Estimates, from a fitted model

# ML-estimated bandgap [electron-volts]; ML-estimated Debye characteristic temperature [K]
Ba₃Hf₂S₇ = 1.50, 269
Ba2SmInS5 = 2.85, 250
Ba₃Sm₂NiBr₆O₂₂ = 4.06, 272
Cs₂RbCoF₆ = 3.45, 211
Rb₂FeO₂ (Immm) = 2.19, 223
Mg₂AlIn₆AgTe₁₃ = 1.03, 167
ZnIn₁.₉₅Al₀.₀₅Se₄ = 1.91, 212
Sr₄Se₀.₇S₆.₃ = 2.41, 280
Na2.96K0.04WClO4 = 5.01, 286
LiIn(BrO₃)₄ = 4.89, 245
Zr₀.₂₅Hf₀.₇₅Fe₀.₁₇Se₂ = 0.45, 212
Ge₀.₂₈Pb₀.₇₂Se = 0.34, 172
Na₀.₅AlAg₀.₅Te₂ = 2.25, 160
Tl2Ga1.6Bi0.4SeS3 = 1.96, 168
La₃Zn₃S₂NO₁₄ = 4.62, 365
Ba₅Cd(Al₂Se₅)₃ = 3.21, 201
Ba₂Pb(WO₄)₂ (R3̄m) = 3.54, 245
Rb₃Tb₂Br₉ = 4.73, 135
RbNa₂AsO₀.₂S₃.₈ = 2.88, 216
LiScTe₂ = 1.16, 232
KAlTe₂O₆ = 4.29, 311
ZnRe2S0.08O7.92 = 4.15, 240
La₆Zn₃Ga₂Ge₃S₂₁ = 2.81, 299
Ag0.0735Cu0.6615Ga0.71Ge0.285S2 = 2.22, 319
La₅.₆₄Tl₀.₃₆Al₂SiS₁₄ = 2.88, 289
Na₂BiGaS₄ = 1.85, 242
Ca₂ScF₇ (P2₁/c) = 9.36, 468
Ce₈B₂S₁₅ = 1.99, 289
Bi2O2.91Se0.09 = 2.81, 224
IrP3As3 (Cm) = 0.61, 414
Pb₀.₄Ca₀.₃Sr₀.₃Mo₀.₈W₀.₂O₄ = 3.50, 303
Nd₁.₈₅Eu₀.₁₅O₃ = 4.55, 373